# ML estimates for materials that may not exist (not calculations)

Crystal; Space group; Case; Functional; Remark; Result
InAl3As4; P-43m; Ho on In's site; ML-HSE06; "further charges may be stable; 4f levels left out"; transition level ε(0/-) measured from the VBM 2.32 eV
tetragonal Ca₃AlGa₈Pt₂; P4/mmm, tetragonal; -; ML-r2SCAN+rVV10; -; modulus of elasticity in shear 40.4 GPa